orthorhombic NaGe (Cmcm), Na_Ge + Ge_Na antisite pair, charge: 0 by ML-r²SCAN -> formation energy of a close antisite pair 1.42 eV
amorphous W54Ca17B16Al13 oxide by ML-r²SCAN+rVV10 (remark: a learned potential made the glass) -> formation energy relative to the pure elements -2.53 eV per atom
cubic Na3SbO3 (I-43m), Ge_{Sb} defect by ML-DD-RSH-CAM (remark: further charges may be stable) -> (-/0) CTL above the VBM 3.06 eV
tetragonal HfCo3 (110) (I4mm) by ML-r²SCAN -> γ_surf 2.33 J/m^2
bcc W (110) contact on RuAl2 (111) by ML-r²SCAN+rVV10 with HSE06 band edges (remark: this method failed a lab check) -> Φ_Bn 0.77 eV
Zr2Pd on CdS (0001) by ML-r²SCAN with HSE06 band edges (remark: this method failed a lab check) -> Φ_Bn -0.31 eV
La2NiTaO6 (I4/m), (100) surface by ML-r²SCAN -> γ_surf 0.99 J/m^2
tetragonal MgHgGe2P4 (I-4) by ML-HSE06 with spin-orbit coupling where it matters, over all directions -> CBM effective mass 0.188 m₀
tetragonal Ge5TlP (111) (P4/mmm) by ML-RPBE -> carbon adsorption energy calculated with the RPBE functional 3.56 eV
monoclinic Ni3TiO4 (P21/c) by ML-r²SCAN+U -> CBM effective mass 2.63 m₀
monoclinic Rb2KAlO3 (P21/m) by ML-HSE -> ε_∞ 2.63
tetragonal SrLaGeB10C (P4mm) by ML-revTPSS -> estimated band gap E_g 0.00 eV
amorphous Hf44Zr31Mg25 oxide by ML-r²SCAN with HSE06's shift (remark: a learned potential made the glass; this method failed a lab check) -> estimated optical gap E_opt from Tauc extrapolation 5.38 eV
monoclinic ScBiSe3 (P21/m), Mg_{Sc} defect, in the growth limit that most favours this defect by ML-r²SCAN+rVV10 with HSE06 band edges (remark: further charges may be stable) -> defect formation energy at mid-gap -0.11 eV
amorphous (Y2O3)0.439(MgO)0.288(TiO2)0.273 by ML-r²SCAN (remark: a learned potential made the glass) -> energy of formation (E_form) -3.35 eV per atom
rhombohedral MoCuAsS (R3m) by ML-r²SCAN (remark: without LO-TO splitting) -> highest phonon wavenumber at q = 0 (without LO–TO splitting) 413 cm^-1
InAs0.375P0.625/AlAs on AlAs0.75Sb0.25(001) by ML-HSE06 + spin-orbit coupling (remark: this method failed a lab check) -> hole barrier from InAs0.375P0.625 into AlAs 0.34 eV
TaB2 (0001) contact on 6H SiC (10-10) by ML-r²SCAN+rVV10 with HSE06 band edges (remark: this method failed a lab check) -> Φ_Bn 1.29 eV
Pm-3m TiRu(110) on R-3m Sb2Te3(0001) by ML-r²SCAN+rVV10 with HSE06 band edges (remark: this method failed a lab check) -> Φ_Bn -0.24 eV
orthorhombic LiRb2PO4 (Pmn21) by an ML model of a calculation of effective masses (r²SCAN on HSE06's structure, without spin-orbit coupling) -> ⟨m_h*⟩ 6.9 m₀
Zr4CoRh2 (R-3m) by ML-r²SCAN -> formation enthalpy -0.56 eV per atom
interface between PdNi and Al2O3 by ML-r²SCAN (remark: a learned potential made the glass) -> work per unit area to separate the interface without relaxation 1.25 J/m^2
tetragonal Ge7TaTe16 (I-4), V_{Te} defect, in the growth limit that most favours this defect by ML-r²SCAN+rVV10 with HSE06 band edges (remark: further charges may be stable) -> defect formation energy at mid-gap 1.07 eV
trigonal Li6La6Mg23Sn2 (P-31m) by ML-r²SCAN -> bulk modulus K 35.5 GPa
YGe on 6H-SiC (000-1) by ML-r²SCAN -> γ_int 1.84 J/m^2
bilayer TaF4 by ML-r²SCAN+rVV10 (remark: this method failed a lab check) -> separation energy per unit area 0.444 J/m^2
GaAs0.5625P0.4375/In0.875Al0.125As on GaAs(001) by ML-HSE06 + spin-orbit coupling (remark: this method failed a lab check) -> hole barrier from GaAs0.5625P0.4375 into In0.875Al0.125As -0.36 eV
HfSi on ZnO (10-10) by ML-r²SCAN with HSE06 band edges (remark: this method failed a lab check) -> Φ_Bn -0.25 eV
tetragonal ZrRu3Ga2 (201) (P4/mmm) by ML-r²SCAN -> electron work function 4.30 eV
tetragonal MnZnCl4 (001) (P-42m) by ML-r²SCAN+rVV10 -> ionization energy 7.41 eV
trigonal Hf3Cd4B4 (P-3m1) by ML-r²SCAN -> bulk modulus K 123 GPa
monolayer GaSe/Pd (100) interface by ML-r²SCAN+rVV10 -> energy per unit area to separate the interface into unrelaxed slabs 1.25 J/m^2